According to ML-hybrid DFT (HSE06), Y$_{4}$GaN$_{5}$ in #9 has a predicted band gap of 2.08 eV.

According to ML-hybrid DFT (HSE06), TaCs2Te4Se2 in R3m has a predicted band gap of 0.27 eV.

At the ML-G0W0 with spin-orbit coupling level, Ca$_{4}$Nb$_{2}$O$_{9}$ in #165 shows a predicted band gap of 6.32 eV.

At the ML-hybrid DFT (HSE06) level, Cs$_{2}$EuAg$_{3}$I$_{4}$Cl$_{6}$ in #2 shows a predicted band gap of 0.00 eV.

At the ML-hybrid DFT (HSE06) level, AgYS2 in P-3m1 shows a predicted band gap of 2.50 eV.

According to ML-hybrid DFT (HSE06), Na3Sc3ZrS8 in R-3m has a predicted band gap of 2.43 eV.

According to ML-hybrid DFT (HSE06), Tl2CdSnS4 in I-42m has a predicted band gap of 1.48 eV.

According to ML-hybrid DFT (HSE06), Ca$_{2}$HfO$_{4}$ in #12 has a predicted band gap of 5.02 eV.